# Predictions of a model fitted to DFT for real and hypothetical materials

With ML-r²SCAN, we obtain for a neutral P monovacancy ($\mathrm{V_{P}}$) in CaTi(PO$_{4}$)$_{2}$ [C2/c] (P-rich limit) a formation energy of 11.79 eV. Calculations on NaLi3WO5 [P-1] with ML-r²SCAN yield a total (electronic + ionic) dielectric constant of 12.3. Calculations on Ba$_{0.5}$Ca$_{0.5}$Zr$_{0.75}$Hf$_{0.25}$O$_{3}$/PbHf$_{0.25}$Ti$_{0.75}$O$_{3}$, pseudomorphic on PbTiO$_{3}$(001) with an ML model of a dielectric-dependent hybrid with spin–orbit coupling (remark: this method failed a lab check) yield a conduction band lineup (second layer measured from the first layer) of -1.71 eV. Calculations on the (100) surface of Ca2PdAg [Fm-3m] with ML-r²SCAN yield a specific surface energy of 0.83 J m⁻². With ML-HSE, we obtain for a Ca-on-vanadium antisite defect ($\mathrm{Ca_{V}}$) in AgCaVO$_{4}$ [Pnma] (remark: further charges may be stable) a trap level E$_{t}$ − E$_{v}$ (0/1-) of 1.18 eV. Calculations on the (101) NiRh$_{4}$Ir$_{5}$ surface [P4/mmm] with ML-r²SCAN yield a specific surface energy of 2.67 J m⁻². Calculations on Sr$_{4}$Ta$_{6}$RuO$_{15}$ [C2/m] with ML-r²SCAN yield a ħω_p of 1.69 eV. Calculations on Ca(111) on PtSi(011) (MnP structure) with ML-r2SCAN+rVV10 (remark: this method failed a lab check) yield an ideal work of separation (W$_{sep}$) of 2.59 J m⁻². Calculations on YMgAuO$_{3}$ [C2/m] with ML-r2SCANh yield a formation energy of -2.55 eV per atom. Calculations on amorphous MoNbTi (atomic ratio Mo:Nb:Ti = 62:25:13) with ML-r²SCAN (remark: a learned potential made the glass) yield a mass per unit volume of 8.80 g/cm3. With ML-r²SCAN, we obtain for amorphous Zn$_{16.9}$Al$_{10}$In$_{8.7}$Ga$_{7.8}$O$_{56.6}$ (remark: a learned potential made the glass) a total dielectric constant (electronic + ionic) of 12.0. Calculations on the (111) Ti$_{2}$Ni$_{9}$Ir surface [C2/m] with ML-r²SCAN yield a specific surface energy of 2.54 J m⁻². With ML-r²SCAN, we obtain for amorphous Si$_{29.3}$Mg$_{6}$O$_{64.7}$ (remark: a learned potential made the glass) a predicted band gap including tail states of 4.62 eV. With ML-r²SCAN, we obtain for Ta3BeGa5 [P-62m] a G of 81 GPa. Calculations on ScB2 on diamond(001) with ML-r2SCAN with HSE06 band edges (remark: this method failed a lab check) yield an n-type barrier height of 4.09 eV. With ML-HSE, we obtain for SnGeSe4 [P21/c] a predicted band gap E$_{g}$ of 1.73 eV. With ML-r2SCAN+rVV10, we obtain for rhombohedral NdHBr2 [R3m, #160] an electron effective mass of 1.19 m_0. With ML-HSE06 with spin–orbit coupling, we obtain for In$_{0.5}$Al$_{0.5}$As$_{0.625}$P$_{0.375}$/In$_{0.625}$Ga$_{0.375}$As, pseudomorphic on InAs$_{0.5625}$P$_{0.4375}$(001) (remark: this method failed a lab check) a conduction band lineup (second layer measured from the first layer) of -0.75 eV. Calculations on Si(111) with a Ti$_{3}$Ir overlayer with ML-r2SCAN with HSE06 band edges (remark: this method failed a lab check) yield an n-type barrier height of 0.29 eV. Calculations on In$_{6}$As$_{5}$N$_{2}$H$_{2}$ [R$\bar{3}$m] with ML-r2SCAN+D4 yield a formation energy of -0.20 eV per atom. With an ML model of a dielectric-dependent hybrid with spin–orbit coupling, we obtain for Ca$_{0.5}$Pb$_{0.5}$Zr$_{0.5}$Hf$_{0.5}$O$_{3}$/SrHfO$_{3}$, pseudomorphic on Ba$_{0.5}$Pb$_{0.5}$Zr$_{0.5}$Sn$_{0.5}$O$_{3}$(001) (remark: this method failed a lab check) a conduction band lineup (second layer measured from the first layer) of 0.48 eV. With ML-PBEsol with spin–orbit coupling, we obtain for Mn$_{8}$Fe$_{2}$Co$_{3}$Si$_{3}$ [I4/mmm] an electron-phonon resistivity at 300 K of 83 μΩ-cm. With ML-r2SCAN+rVV10 with HSE06 band edges, we obtain for F-43m CdTe(111)A on P-3m1 CaMg2N2(0001), fit 2 a valence band lineup (film measured from the substrate) of -0.24 eV. Calculations on In$_{2}$WN$_{4}$ [P3$_{1}$] with ML-r²SCAN yield a formation energy of -0.19 eV per atom.